Properties predicted by machine learning for known or invented materials.

[ML-r2SCAN+rVV10 with HSE06 band edges] hexagonal Cr2AlC(0001) contact to rhombohedral RbPrSe2(10-14) (remark: this method failed a lab check; 4f levels left out): Schottky barrier to the conduction band = 0.3 eV
[ML-r2SCAN+rVV10 with HSE06 band edges] P21/c Co2Al9(101) on R-3m Ba3V2O8(0001) (remark: this method failed a lab check): Schottky barrier to the conduction band = 0.5 eV
[ML-r2SCAN+rVV10 with HSE06 band edges] tetragonal MoO2(101) contact to α-Mg3Sb2(0001) (remark: this method failed a lab check): Schottky barrier to the conduction band = 0.4 eV
[ML-r2SCAN+rVV10 with HSE06 band edges] cubic HfC(100) contact to rhombohedral Al2O3(01-12), fit 2 (remark: this method failed a lab check): Schottky barrier to the conduction band = 4.2 eV
[ML-r2SCAN+rVV10 with HSE06 band edges] C2/m NbSb2(20-1) on P63/mmc Al5C3N(0001) (remark: this method failed a lab check): Schottky barrier to the conduction band = 1.6 eV
[ML-r2SCAN+rVV10 with HSE06 band edges] B2 HoRh(110) contact to orthorhombic AlO2H(100) (remark: this method failed a lab check; 4f levels left out): Schottky barrier to the conduction band = 2.5 eV
[ML-r2SCAN+rVV10 with HSE06 band edges] cubic TiIr3(110) contact to tetragonal Cu2S(101) (remark: this method failed a lab check): Schottky barrier to the conduction band = 0.7 eV
[ML-r2SCAN+rVV10 with HSE06 band edges] rhombohedral LiPb(11-20) contact to trigonal CaMg2Bi2(0001) (remark: this method failed a lab check): Schottky barrier to the conduction band = 0.8 eV
[ML-r2SCAN+rVV10 with HSE06 band edges] Fm-3m HfN(100) on I-42d CuBSe2(110) (remark: this method failed a lab check): Schottky barrier to the conduction band = 1.3 eV
[ML-r2SCAN+rVV10 with HSE06 band edges] P-62m Pd2Si(11-21) on Fdd2 PdF4(100) (remark: this method failed a lab check): Schottky barrier to the conduction band = 0.9 eV
[ML-r2SCAN+rVV10 with HSE06 band edges] hexagonal Mg(10-11) contact to tetragonal CdGeAs2(101) (remark: this method failed a lab check): Schottky barrier to the conduction band = 0.0 eV
[ML-r2SCAN+rVV10 with HSE06 band edges] Cmcm HfGe2(001) on R3m Sb2TeSe2(0001) (remark: this method failed a lab check): Schottky barrier to the conduction band = -0.2 eV
[ML-r2SCAN+rVV10 with HSE06 band edges] cubic LuS(100) contact to orthorhombic LaGaO3(100) (remark: this method failed a lab check): Schottky barrier to the conduction band = 1.0 eV
[ML-r2SCAN+rVV10 with HSE06 band edges] cubic CoSi(111) contact to tetragonal TeO2(110) (remark: this method failed a lab check): Schottky barrier to the conduction band = 2.0 eV
[ML-r2SCAN+rVV10 with HSE06 band edges] I41/amd YSi2(001) on Fm-3m CaSe(100) (remark: this method failed a lab check): Schottky barrier to the conduction band = 1.4 eV
[ML-r2SCAN+rVV10 with HSE06 band edges] orthorhombic NiSi(001) contact to orthorhombic BaSi2O5(100) (remark: this method failed a lab check): Schottky barrier to the conduction band = 1.8 eV
[ML-r2SCAN+rVV10 with HSE06 band edges] I4/mmm In(001) on P42/mbc PdSe(001) (remark: this method failed a lab check): Schottky barrier to the conduction band = 0.1 eV
[ML-r2SCAN+rVV10 with HSE06 band edges] R-3m MoB2(10-14) on Pnma ThS2(001) (remark: this method failed a lab check): Schottky barrier to the conduction band = 0.2 eV
[ML-r2SCAN+rVV10 with HSE06 band edges] rock-salt PaAs(100) contact to Sb2AsO2(20-1) (C2/m) (remark: this method failed a lab check): Schottky barrier to the conduction band = 0.2 eV
[ML-r2SCAN+rVV10 with HSE06 band edges] tetragonal InBi(001) contact to orthorhombic K2Se3(010) (remark: this method failed a lab check): Schottky barrier to the conduction band = 0.7 eV
[ML-r2SCAN+rVV10 with HSE06 band edges] cubic ScAl3(100) contact to orthorhombic Na2PtO2(011) (remark: this method failed a lab check): Schottky barrier to the conduction band = 1.0 eV
[ML-r2SCAN+rVV10 with HSE06 band edges] rhombohedral Ti2O3(01-12) contact to monoclinic ZnWO4(010) (remark: this method failed a lab check): Schottky barrier to the conduction band = 0.2 eV
[ML-r2SCAN+rVV10 with HSE06 band edges] Pm-3m TmTl(110) on Fm-3m BaS(100) (remark: this method failed a lab check; 4f levels left out): Schottky barrier to the conduction band = 0.1 eV
[ML-r2SCAN+rVV10 with HSE06 band edges] hcp Lu(10-10) contact to cubic MgS(100) (remark: this method failed a lab check): Schottky barrier to the conduction band = 0.5 eV